{"formula": "ZrPd4Au4", "sg": "I4/mmm", "case": "(110) surface", "xc": "ML-RPBE", "adsorption energy of O by RPBE [eV]": 1.71}
{"formula": "BeGaB(110) slab", "sg": "F-43m", "xc": "ML-RPBE", "adsorption energy of O by RPBE [eV]": -1.25}